None of the values below was calculated or measured; each is a machine-learned estimate of what the named method would yield. Some random noise has been added.

In surrogate HSE06, the pair dissociation energy (energy needed to split the neutral pair into isolated neutral defects) associated with one Br atom in place of a host Ge atom directly beside Cu at an interstitial site in SiGe, ordered as zinc blende (the real alloy is random) is 1.3 eV.
System: the Cu_i defect sitting between the Hf5Si3 (Mn5Si3 type) film and the Ge(110) surface (remark: an idealized interface); functional: surrogate r2SCAN; interface segregation energy (lowest-energy interface site minus semiconductor bulk site): -1.06 eV.
With exchange and correlation described by surrogate HSE06, the pair dissociation energy (energy needed to split the neutral pair into isolated neutral defects) for the Re_Ga substitutional defect paired with F at a site normally held by As at nearest-neighbour distance in zinc-blende GaAs is 0.33 eV.
The surrogate HSE06 value of the attachment energy (one extra neutral interstitial joining a neutral cluster, positive if bound) for a dopant-vacancy complex of composition SnV in germanium after capturing interstitial O is about 1.3 eV.
For the 1NN complex of a single B interstitial with Cl substituting for O in ZnO (P63mc), we find the surrogate HSE06 defect-pair binding energy (all species neutral, positive for attraction) to be -0.9 eV.
Property: binding energy (neutral pair relative to its separate neutral parts, positive if bound); system: the Na_i defect next to substitutional In on the Sn site in SnO2; surrogate HSE06 value: 2.78 eV.
The short answer is that the surrogate HSE06 capture energy (drop in energy on adding one neutral interstitial to the neutral cluster) for one Ni atom in an interstitial position trapped by the dopant-decorated vacancy Be4V in Si (Fd-3m) is 1.53 eV.
Here the segregation energy (dopant energy at the best interface site minus that inside the semiconductor) for one S atom in an interstitial position at the interface that SiGe(001) forms with YCu2 (remark: an idealized interface) is given by surrogate r2SCAN as -5.0 eV.
As for ζ-Fe2N-type W2C(101) coated with Tl(0001), with 4.7e14 B atoms per square centimetre at the boundary (remark: not checked against measurements), the interfacial work of separation (both surfaces relaxed, impurity retained by the one that binds it more strongly) with surrogate r2SCAN comes out at about 1.1 J/m2.
At the surrogate HSE06 level, the neutral binding energy (referenced to the two isolated neutral defects, positive if pairing is favoured) for P occupying one Ge site adjacent to Zn substituting for Ge in germanium is about 1.5 eV.
Checked the surrogate HSE06 attachment energy (one extra neutral interstitial joining a neutral cluster, positive if bound) for Ge containing an interstitial Al atom attached to the dopant-decorated vacancy TeV and got 4.15 eV.
Applied to an interstitial Na atom at the boundary between SiGe(110) and a film of W (bcc) (remark: an idealized interface), surrogate r2SCAN gives the interfacial segregation energy as about -1.77 eV.
